Crystal & Symmetry & Case & Functional & Energy required to interchange two atoms on nearby lattice sites [eV] \\
\hline
Zn2TiO4 & P4122 & Ti and Zn on each other's sites, charge: 0 & ML-r2SCAN & 0.4 \\
Ca2GeS4 & Pnma & Ca and Ge on each other's sites, charge: 0 & ML-r2SCAN & 3.2 \\
TlAc2PuO8 (thallium actinium plutonium oxide) & P2/m & Tl–Pu antisite pair, charge: 0 & ML-r2SCAN & 1.9 \\
ScGa3As4 & P-43m & Ga and Sc on each other's sites, charge: 0 & ML-r²SCAN+rVV10 & -0.2 \\
LuBiO4 (lutetium bismuth oxide) & P2_1/c & Lu–Bi antisite pair, charge: 0 & ML-r2SCAN & 1.5 \\
Ti7ErN8 & Fm-3m & Er and Ti on each other's sites, charge: 0 & ML-r2SCAN & 0.2 \\
AsSe2 & P2_1 & As–Se antisite pair, charge: 0 & ML-r²SCAN+rVV10 & 0.9 \\
intermetallic YCo2Al9 & P6/mmm & Al–Co antisite pair, charge: 0 & ML-r2SCAN & 2.9 \\